Neural-network predictions (not simulated directly):

Cu2Fe3Ta(PO4)6 [P1] by ML-r2SCAN+U => elastic constant C33 190 GPa
LuIrGe [Pnma] by ML-r²SCAN => elastic constant C33 245 GPa
La3Ru7Ag2 [R-3m] by ML-r²SCAN => elastic constant C33 197 GPa
MnMg2Au2 [C2/m] by ML-r²SCAN => elastic constant C33 138 GPa